Learned estimates of DFT results

We ran ML-r²SCAN on HfGa on amorphous HfO2 (remark: a learned potential made the glass) and found that its unrelaxed interfacial separation energy per unit area is 2.48 J m-2.
When a film of WCo₃ on HfO₂ is calculated with ML-r²SCAN (remark: a learned potential made the glass), the unrelaxed interfacial separation energy per unit area is 2.37 J m-2.
When a film of Be₃Co on HfSiO₄ is calculated with ML-r²SCAN (remark: a learned potential made the glass), the unrelaxed interfacial separation energy per unit area is 2.28 J m-2.
We ran ML-r²SCAN on Ni3Pb on amorphous Al2O3 (remark: a learned potential made the glass) and found that its unrelaxed interfacial separation energy per unit area is 0.36 J m-2.